Within an ML model of a learned potential, non-crystalline MgGeOx (Mg:Ge = 55:45) is found to have a mass per unit volume of 3.45 g/cm3.
Within an ML model of a learned potential, amorphous Ge50Si15Se21S14 is found to have a mass per unit volume of 4.01 g/cm3.